Neural-network predictions for real and hypothetical materials.

Calculations on non-crystalline Ga–Ge–Te–S (22 at.% Ga, 19 at.% Ge, 28 at.% Te and 31 at.% S) with ML-r²SCAN with HSE06's shift (remark: a learned potential made the glass; this method failed a lab check) yield an estimated Tauc gap energy ET of 1.00 eV.
Calculations on non-crystalline Ge–As–S (12 at.% Ge, 54 at.% As and 34 at.% S) with an ML model of a learned potential yield a specific mass of 3.64 g/cm^3.
With ML-r²SCAN+rVV10, we obtain for double-layer NbFeTe4 (remark: this method failed a lab check) a work of adhesion of 0.365 J/m².
With ML-HSE06 with spin–orbit coupling, we obtain for a Zn0.125Mg0.875S0.5Se0.5/GaAsSb (Sb fraction 0.9375) heterostructure grown on GaAs(001) (remark: this method failed a lab check) a CBO (GaAs0.0625Sb0.9375 relative to Zn0.125Mg0.875S0.5Se0.5) of -0.20 eV.
With ML-DFT (r2SCAN), we obtain for monoclinic Si5Te6 in C2/m a modulus of rigidity (G) of 20.2 GPa.
With ML-r²SCAN with HSE06 band edges, we obtain for In on Zn's site in La2ZnSnS5 in Cmc21 (remark: further charges may be stable) an acceptor ionization energy (0/-) of 0.82 eV.
Calculations on the W–Y antisite pair in rhombohedral Y6WO12 in R-3 (charge: 0) with ML-DFT (r2SCAN) yield an antisite pair formation energy (nearby sites) of 2.18 eV.
Calculations on tetragonal Na10MgCr3Cl3F18 in P4/mmm with ML-r²SCAN+U (remark: without LO-TO splitting) yield a highest optical phonon frequency at Γ of 594 cm^-1.
Calculations on monolayer WSSe (S side down)/Ir(111) with ML-r²SCAN+rVV10 yield an unrelaxed W_sep of 1.19 J/m².
With ML-DFT (r2SCAN), we obtain for ThPdGa5 in P4/mmm a formation enthalpy of -0.52 eV per atom.
Calculations on an In0.75Ga0.25As0.5625P0.4375/In0.3125Al0.6875As0.5625Sb0.4375 heterostructure grown on GaAs(110) with ML-HSE06 with spin–orbit coupling (remark: this method failed a lab check) yield a CBO (In0.3125Al0.6875As0.5625Sb0.4375 relative to In0.75Ga0.25As0.5625P0.4375) of 0.26 eV.
With ML-DFT (r2SCAN), we obtain for monoclinic Ga2Ge7 in P21/m an intrinsic resistivity at 300 K of 43.7 μΩ·cm.
Calculations on Mg on Cu's site in Cu2CdSiSe4 in Pmn21 with ML-hybrid DFT (HSE06) (remark: further charges may be stable) yield a charge-state transition level (+/0) referenced to the VBM of 1.56 eV.
With ML-DFT (r2SCAN), we obtain for the Si–Eu antisite pair in trigonal Ba4Eu6Cr7Si7 in P-3m1 (charge: 0) an antisite pair formation energy (nearby sites) of 2.53 eV.
With ML-r²SCAN with HSE06 band edges, we obtain for a vacant sulfur site (Va_S) in orthorhombic SrAl2S4 in Fddd (growth conditions most conducive to defect formation) (remark: further charges may be stable) an energy of defect formation with the Fermi level at the gap centre of 1.75 eV.
With ML-DFT (r2SCAN), we obtain for rhombohedral Ga7Sn6 in R-3m an intrinsic resistivity at 300 K of 18.4 μΩ·cm.